Estimated by a model fitted to DFT

ML-predicted HSE06 run on ferroelectric orthorhombic HfO2, nearest-neighbour configuration of a single Be interstitial and Mg at a site normally held by Hf (remark: shallow levels aren't counted) finished: -2/-4 charge-state transition energy above the VBM = 5.84 eV
surrogate HSE06 run on monoclinic ZrO2, C on the O sublattice immediately neighbouring a single I atom replacing O (remark: shallow levels aren't counted) finished: transition level above valence band (+3/+1) = 2.69 eV